compound & functional & remark & work per unit area to separate the interface into two free surfaces [J m⁻²] \\
\hline
rhombohedral RbHoSe$_{2}$(0001)/rhombohedral double perovskite Ba$_{2}$BiSbO$_{6}$(0001) & ML-r²SCAN+rVV10 & this method failed a lab check & 0.80 \\